Estimates from a network trained on simulations (not calculations).

crystal, symmetry, case, theory, median relaxation time of heat-carrying phonons [ps]
Te5O2(AsO4)2, P-1, at 300 K, ML-r²SCAN, 8.9
Zr2Ti7Mn3Se3O30, P-31c, absolute temperature 300 K, ML-r2SCAN+U, 5.5
Ca3V2O9, R-3c, absolute temperature 300 K, ML-r²SCAN, 1.08
Sr2Zn2Sb2O, P6_3/mmc, absolute temperature 300 K, ML-r²SCAN, 10.3